Machine-learning estimates, not calculations

Formula, Symmetry, System, Functional, Remark, Result
InGaAs2, -, "interstitially diffusing Hf in charge state +4, ordered zinc-blende", surrogate HSE06, -, activation energy for migration 1.69 eV
orthorhombic Si2N2O, -, Mn_int in the 0 charge state, estimated r2SCAN, -, diffusion barrier 0.43 eV
AlN, P63mc, "mobile interstitial Ge, q = +2, wurtzite", ML-HSE06, -, energy barrier for diffusion (excluding formation) 1.23 eV
diamond, -, Sb substituting for C in the first coordination shell of Ge occupying one C site, surrogate HSE06, -, defect-pair binding energy for Ge_C(0) + Sb_C(+1) + h⁺ → Ge_C–Sb_C(+2) -2.75 eV
SiC, F-43m, "Si-site Sn with an adjacent Si vacancy in the +2 charge state, 3C", ML-predicted r2SCAN, -, migration barrier 7.19 eV
HfZrO4, Pc, "Mn occupying one Zr site with substitutional C on the O site as its nearest neighbour, an ordered alloy", surrogate HSE06, shallow levels aren't counted, transition level above valence band (+4/+2) 2.64 eV
zinc-blende GaAs, -, "nearest-neighbor pair of an extra, interstitial chlorine atom and a Cu_Ga substitution", surrogate HSE06, -, binding energy at E_F = mid-gap 1.13 eV
hexagonal La2O3, P-3m1, N on O's site next to interstitial C, surrogate HSE06, -, defect-pair binding energy for N_O(-1) + C_i(0) → N_O–C_i(-1) 1.02 eV